Approximate values: calculated results with some random noise added.

The table lists the approximate HSE06 E(solute at interface) − E(solute in bulk In0.5Ga0.5P) for substitutional Si on the Al, Ga or In site at the In0.5Al0.5P/In0.5Ga0.5P(001) heterointerface (1.55×10¹⁴ per cm²) as about 0.00 eV.
This section concerns S in place of As at the interface of Al0.5Ga0.5As on GaAs(001) (1.56×10¹⁴ per cm²), whose E(solute at interface) − E(solute in bulk Al0.5Ga0.5As) in approximate HSE06 is 0.10 eV.
The E(solute at interface) − E(solute in bulk InP) for the Se-on-As or Se-on-P substitutional defect at the interface of In0.5Ga0.5As on (001) InP (1.43×10¹⁴ per cm²), according to approximate HSE06, is -0.04 eV.
Density functional theory with approximate r²SCAN puts the E(solute at interface) − E(solute in bulk Al0.5Ga0.5As) for Ge in place of Al or Ga at the interface of Al0.5Ga0.5As on GaAs(001) (1.56×10¹⁴ per cm²) at about 0.07 eV.
Density functional theory with approximate HSE06 puts the E(solute at interface) − E(solute in bulk In0.25Ga0.75N) for the In0.25Ga0.75N/GaN(0001) heterostructure with an interfacial N atom replaced by C (2.85×10¹⁴ per cm²) at 0.00 eV.
The approximate r²SCAN data give the E(solute at interface) − E(solute in bulk In0.5Ga0.5As) for substitutional Cd on the Al, Ga or In site at the In0.5Al0.5As/In0.5Ga0.5As(001) heterointerface (0.72×10¹⁴ per cm²) as about 0.08 eV.
When O in place of As at the interface of In0.25Ga0.75As on GaAs(001) (0.78×10¹⁴ per cm²) is treated with approximate r²SCAN, the E(solute at interface) − E(solute in bulk In0.25Ga0.75As) is about 0.1 eV.
Applied to substitutional S on Ge or Si sites at the Si/Si0.75Ge0.25(001) heterointerface (0.83×10¹⁴ per cm²) (remark: the alloy is an ordered stand-in), approximate r²SCAN gives the interfacial segregation energy (Si bulk reference) as about 0.00 eV.
System: the Si0.5Ge0.5/Si(111) heterostructure with an interfacial Ge or Si atom replaced by Bi (1.95×10¹⁴ per cm²) (remark: the alloy is an ordered stand-in); functional: approximate r²SCAN; E(solute at interface) − E(solute in bulk Si0.5Ge0.5): -0.10 eV.
We report the approximate r²SCAN E(solute at interface) − E(solute in bulk In0.5Al0.5P) for substitutional B on the Al, Ga or In site at the In0.5Al0.5P/In0.5Ga0.5P(001) heterointerface (0.78×10¹⁴ per cm²) as about -0.2 eV.
For reference, the approximate r²SCAN E(solute at interface) − E(solute in bulk Al0.25Ga0.75N) for interstitial F at the Al0.25Ga0.75N/GaN(0001) interface (2.85×10¹⁴ per cm²) is about -0.08 eV.
For Mn in place of Al, Ga or In at the interface of In0.5Al0.5As on In0.5Ga0.5As(001) (1.44×10¹⁴ per cm²), approximate HSE06 gives the E(solute at interface) − E(solute in bulk In0.5Al0.5As) as -0.1 eV.
In the approximate r²SCAN description of the Si0.5Ge0.5/Si(110) heterostructure with an interfacial Ge or Si atom replaced by Al (1.19×10¹⁴ per cm²) (remark: the alloy is an ordered stand-in), the E(solute at interface) − E(solute in bulk Si0.5Ge0.5) is about 0.04 eV.
The short answer is that the approximate HSE06 E(solute at interface) − E(solute in bulk Si0.75Ge0.25) for the Si0.75Ge0.25/Si(110) heterostructure with an interfacial Ge or Si atom replaced by Bi (1.19×10¹⁴ per cm²) (remark: the alloy is an ordered stand-in) is -0.05 eV.
Going by approximate r²SCAN, the interfacial segregation energy (Si bulk reference) for GaP on Si(001) with C incorporated on Si sites at the interface (1.69×10¹⁴ per cm²) should be -0.40 eV.
Entry for the Al0.25Ga0.75As/GaAs(001) heterostructure with an interfacial As atom replaced by C (1.56×10¹⁴ per cm²): approximate r²SCAN E(solute at interface) − E(solute in bulk Al0.25Ga0.75As) = about -0.02 eV.
Modelling Li (interstitial) at the boundary between the Si0.5Ge0.5 layer and the underlying Si(110) (1.19×10¹⁴ per cm²) (remark: the alloy is an ordered stand-in) with approximate HSE06, one finds that the E(solute at interface) − E(solute in bulk Si0.5Ge0.5) is about 0.0 eV.
As for N in place of As at the interface of AlAs on GaAs(001) (1.56×10¹⁴ per cm²), the E(solute at interface) − E(solute in bulk GaAs) with approximate r²SCAN comes out at -1.33 eV.
